Output of a DFT surrogate for materials that may not exist

[ML-r2SCAN meta-GGA] V2AsN2 (space group P-3m1): current spin polarisation P = 6 %
[ML-r2SCAN meta-GGA] AcMg24Co12Ge4Pd2 (space group P-1): current spin polarisation P = 54 %
[ML-r2SCAN meta-GGA] Sc7Mn17Si14Ge (space group P4/mmm): current spin polarisation P = 5 %
[ML-r2SCAN meta-GGA] Sr2CuZnO2Se2 (space group P3m1): current spin polarisation P = -56 %
[ML-r2SCAN+rVV10] CoSbTe3S2 (space group Pm): current spin polarisation P = 17 %
[ML-r2SCAN meta-GGA] Ni7GeN2 (space group P4/mmm): current spin polarisation P = 8 %
[ML-r2SCAN meta-GGA] Sn3Fe12Ga (space group P4/mmm): current spin polarisation P = 74 %
[ML-r2SCAN+rVV10] Ba2CuAl (space group R3m): current spin polarisation P = -1 %
[ML-r2SCAN meta-GGA] Sc12Co10IrPd (space group P-1): current spin polarisation P = 54 %
[ML-r2SCAN meta-GGA] Mn7V4As4 (space group Pnma): current spin polarisation P = 15 %
[ML-r2SCAN meta-GGA] Zr2Ni3Al (space group R-3m): current spin polarisation P = 0 %
[ML-r2SCAN meta-GGA] Mn5Sc (space group C2/m): current spin polarisation P = 11 %